Machine-learning estimates, not calculations

With ML-estimated HSE06, we obtain for the 1NN complex of the H_i defect with a single Zn atom replacing Al in zinc-blende AlAs [F-43m] a binding energy with pair and constituents neutral of 2.37 eV. Calculations on the first-neighbour pair formed by the Hf-on-C substitution and a single Fe interstitial in 4H-SiC with ML-predicted HSE06 yield a stabilization energy of the pair in Hf_C(0) + Fe_i(0) → Hf_C–Fe_i(0) of 0.61 eV. With ML-estimated HSE06, we obtain for a complex of a B atom occupying a Ga site and S substituting for As in zinc-blende GaAs [F-43m] a binding energy (positive if they attract) (between neutral defects) of -0.27 eV. With estimated HSE06, we obtain for cadmium on the gallium site paired with silicon substituting for nitrogen in wurtzite GaN a neutral complex dissociation energy of 1.59 eV. Calculations on the Li_Sr-H_i pair in tetragonal SrTiO3 with estimated HSE06 yield a binding energy at E_F = the conduction band's bottom of 0.43 eV. With ML-predicted HSE06, we obtain for the nearest-neighbour pair of the Cu-on-C substitution and one N atom in place of a host C atom in diamond (C) a binding energy of the +1 complex of 2.54 eV. Calculations on a nearest-neighbor pair of the In vacancy and substitutional Mn on the Zn sublattice in crystalline InGaZnO4, with Ga and Zn ordered in rows with estimated HSE06 yield a binding energy of the pair in charge state +1 of 0.45 eV. With surrogate HSE06, we obtain for Ga in place of one B atom next to Lu replacing a B atom in hexagonal BN a pair binding energy for a Fermi level at the valence band's top of 0.69 eV. With surrogate HSE06, we obtain for F on O's site next to Sn on Mg's site in rock-salt MgO a binding energy of the pair in charge state +1 of 0.59 eV. Calculations on N on Sb's site next to interstitial Na in zinc-blende GaSb with ML-estimated HSE06 yield a defect-pair binding energy for N_Sb(0) + Na_i(+1) + 2 e⁻ → N_Sb–Na_i(-1) of 0.25 eV. With ML-HSE06, we obtain for the Nb_Al-Se_N pair in wurtzite AlN a binding energy (positive if they attract) (Nb_Al(-1) + Se_N(+1) → Nb_Al–Se_N(0)) of 1.45 eV. With estimated HSE06, we obtain for substitutional Sb on the Ge site next to interstitial Cl in germanium a binding energy (positive if they attract) (between neutral defects) of 0.34 eV. Calculations on a complex of a Ta atom occupying a Si site and an O_i interstitial in β-Si3N4 with ML-HSE06 yield a charge-conserving binding energy for Ta_Si(+1) + O_i(0) → Ta_Si–O_i(+1) of 0.76 eV. Calculations on Be on Hf's site next to La on Hf's site in baddeleyite-type HfO2 with ML-predicted HSE06 yield a binding energy with the Fermi level at the host's own trapped hole's level of 1.31 eV. Calculations on a complex of B at a site normally held by Si and substitutional O on the Si site at nearest-neighbour separation in silicon with ML-estimated HSE06 yield a binding energy for E_F pinned at the conduction band's bottom of 0.32 eV. Calculations on a single F interstitial as a nearest neighbour of substitutional Si on the Ga site in beta-Ga2O3 [C2/m] with surrogate HSE06 yield a Fermi-level-dependent binding energy at mid-gap of 0.41 eV. Calculations on the nearest-neighbour pair of O occupying one S site and an extra Mn atom between lattice sites in 2H-MoS2 [P63/mmc] with ML-HSE06 yield a stabilization energy of the pair in O_S(0) + Mn_i(0) → O_S–Mn_i(0) of 0.17 eV. With ML-predicted HSE06, we obtain for Ag on La's site next to Be on La's site in rhombohedral LaAlO3 a binding energy (positive if they attract) (Ag_La(0) + Be_La(+2) → Ag_La–Be_La(+2)) of 0.84 eV. Calculations on a complex of one As atom in place of a host Al atom and the Cu interstitial at nearest-neighbour separation in θ-Al2O3 with ML-HSE06 yield a binding energy (positive if they attract) (As_Al(0) + Cu_i(+1) → As_Al–Cu_i(+1)) of 0.56 eV. With ML-estimated HSE06, we obtain for Si on the Zn sublattice with In on the Zn sublattice as its nearest neighbour in cubic ZnSe a binding energy of the +3 complex of -0.61 eV. With ML-estimated HSE06, we obtain for one Ag atom in place of a host Zr atom paired with Be substituting for Zr at nearest-neighbour distance in monoclinic ZrO2 [P21/c] a binding energy in the neutral charge state of 1.42 eV. Calculations on Si on Zr's site next to Ta on Hf's site in Hf0.5Zr0.5O2 in hafnia's polar orthorhombic form, with Hf and Zr in alternate (001) planes with surrogate HSE06 yield an energy lowering upon pairing, Si_Zr(-2) + Ta_Hf(-1) → Si_Zr–Ta_Hf(-3) of 0.06 eV. With surrogate HSE06, we obtain for the 1NN complex of Ca substituting for In with Ga occupying one In site in bixbyite In2O3 [Ia-3] a binding energy of the complex formed via Ca_In(0) + Ga_In(0) → Ca_In–Ga_In(0) of 0.36 eV. With surrogate HSE06, we obtain for Ga on W's site next to Ti on W's site in 2H-WS2 a pair binding energy at total charge -1 of 0.17 eV.